## MnTlFeF$_{9}$ (Cmcm)
ML-r2SCAN+U results
modulus of rigidity: 24.1 GPa

## TlCuMgCdS$_{4}$ (I-4)
ML-hybrid DFT (HSE06) results
estimated bandgap: 1.24 eV

## Cs2AgTaS4 (Fddd)
ML-G0W0 with spin-orbit coupling results
estimated bandgap: 4.37 eV

## β-AlGaO3/β-In0.25Ga1.75O3 on β-Al1.5Ga0.5O3(010)
an ML model of a dielectric-dependent hybrid + spin-orbit coupling results
remark: this method failed a lab check
valence band lineup (β-AlGaO$_{3}$ measured from β-In$_{0.25}$Ga$_{1.75}$O$_{3}$): -0.04 eV

## Ce(001)/Si$_{2}$N$_{2}$O(110) interface
ML-r2SCAN+rVV10 with HSE06 band edges results
n-type Schottky barrier: 3.27 eV

## AcSnTaO$_{6}$ (P4$_{2}$nm)
ML-DFT (r2SCAN) results
remark: without LO-TO splitting
highest-frequency Γ mode without LO–TO splitting: 800 1/cm

## MgGa$_{2}$SiAs$_{4}$ (I-42m), (1 1 0) face, from the bulk band edges
ML-r2SCAN+rVV10 results
VBM depth below vacuum: 5.28 eV

## AlGaN$_{2}$(0001) contacted by YTe
ML-DFT (r2SCAN) results
interface energy E$_{int}$: 0.47 J/m2